Estimates, from a fitted model

For each compound: ML-estimated Debye temperature [K]; ML-estimated incompressibility [GPa]
Mn0.8Si0.2 is 485 143
GdReB4 is 570 235
SnWO3.9Ge0.1 is 279 49.6
Mo5Si0.42B2.58 (No. 140) is 552 296
Nd0.47Ho0.53 is 167 37.8
CaCuSi3 is 485 86
Ge4Pt is 304 117
Nb0.88Hf0.12 is 243 159
K2MoI4.75Br0.25O is 113 13.2
IrRhIn5 is 247 105
BaBi2Cu2 is 179 51
La(GaNi)2 is 228 91
NaGa0.03SiAl0.97 is 375 41.5
BaCrZnF is 223 46.8
DyFe2Si2 (No. 139) is 421 131
Na2Si0.7C0.3O3 is 499 56
BeSiP2 is 657 105
LaInRh is 209 82